Calculated results with some random noise added

{"compound": "wurtzite ZnO", "space_group": "P63mc", "system": "interstitial H next to interstitial H", "method": "approximate hybrid DFT (HSE06)", "binding energy (positive if they attract) (Fermi level at the conduction band's bottom) [eV]": 0.21}